formula, space group, system, functional, direction-averaged phonon thermal conductivity of the isotopically pure crystal at 300 K from the Boltzmann transport equation with r2SCAN [W m⁻¹ K⁻¹]
triclinic Cs2S6Sc2U, "P-1, No. 2", temperature: 300, ML-r2SCAN meta-GGA, 1.6